According to ML-r²SCANh, CaIn2ZrO6 (space group R3) (remark: without LO-TO splitting) has a highest zone-center phonon frequency of 651 cm⁻¹.
According to ML-r²SCAN+rVV10 with HSE06 band edges, a film of C40 TaGe2(10-11) on trigonal La2O2Se(0001) (remark: this method failed a lab check) has an electron barrier of 1.32 eV.
At the ML-DFT-r2SCAN level, Si as a dilute alloying solute in Mn (space group Im-3m, no. 229) shows a heat of solution from its element of -0.81 eV.
According to ML-DFT-r2SCAN, (Al2O3)0.36(SiO2)0.529(La2O3)0.11 glass (remark: a learned potential made the glass) has a predicted gap with tail states of 4.27 eV.
At the ML-r²SCAN+rVV10 with HSE06 band edges level, P-3m1 HfS2(0001) on Fd-3m Si(111), fit 2 shows a valence offset (film less substrate) of -0.71 eV.
At the ML-DFT-r2SCAN level, FrSi(P2O7)F (space group P21) shows a mean electron effective mass of 0.49 electron masses.
At the ML-r²SCAN+rVV10 with HSE06 band edges level, a film of cubic HoTl(100) on tetragonal InGaAs2(001) [zincblende (100)] (remark: this method failed a lab check; 4f levels left out) shows an electron barrier of -0.04 eV.
According to ML-DFT-HSE06, GaGeAs (space group R3m, no. 160) has a predicted band gap of 0.77 eV.
According to ML-DFT-r2SCAN, amorphous Mo64Hf29Si7 oxide (remark: a learned potential made the glass) has a static dielectric constant of 11.9.
According to ML-r²SCAN+rVV10 with HSE06 band edges, a film of hexagonal LaZn5(10-10) on rhombohedral NaInSe2(01-12) (remark: this method failed a lab check) has an electron barrier of 0.00 eV.
According to ML-DFT-HSE06, the (101) facet of ordered Hg0.5Zn0.5Te (space group I-42d, no. 122) (from the bulk band edges) has an ionization potential of 5.50 eV.
At the ML-DFT-r2SCAN level, the (011) facet of NbScN2 (space group Pnma, no. 62) shows a work function of 2.52 eV.
According to ML-r²SCAN+rVV10, Cu3NaS2 (space group R-3m, no. 166) has a mean electron effective mass of 0.37 electron masses.
According to ML-DFT-r2SCAN, Ba12Zr9Mo2O36 (space group P-3m1) has an electronic permittivity by r2SCAN of 4.66.
At the ML-DFT-r2SCAN level, a ZrGa2 contact to O-terminated diamond(111) shows an interface energy of -4.87 J/m².
At the ML-r²SCAN+rVV10 level, Hg2Ag4GeBr8 (space group C2/m) shows a predicted band gap of 1.43 eV.
According to ML-r²SCAN+rVV10, Ca3Cu7Sn3SbTe2Se12 (space group I-42m) has a mean linear thermal expansion at 300 K of 8.7 ppm/K.
According to ML-DFT-r2SCAN, AuCaSbSe3 (space group P21/m, no. 11) has a hole mass of 0.64 m_e.
According to ML-r²SCAN+U, MoIn3F6 (space group C2/m, no. 12) has a hole mass of 1.11 m_e.
According to ML-DD-RSH-CAM, an In-for-Sn substitution (In_Sn) in Nb2SnO6 (space group C2/c, no. 15) (remark: further charges may be stable) has a transition level above valence band (0/-1) of 1.53 eV.
According to ML-r²SCAN+U, Mg3PuLi7B3O14 (space group P65, no. 170) has a predicted band gap of 1.48 eV.
According to ML-DFT-r2SCAN, SiO2/HfO2 (amorphous, oxide dipole layer with Ti/Gd = 75/25) (remark: a learned potential made the glass; this method failed a lab check; the HfO2 is largely crystalline) has a threshold shift of -0.142 V.
According to ML-r²SCAN+rVV10, Ag94As6 glass (at.%) (remark: a learned potential made the glass) has a formation energy of 0.03 eV/atom.
At the ML-r²SCAN+rVV10 level, PaCaBr6 (space group C2/m, no. 12) shows a mean electron effective mass of 6.9 electron masses.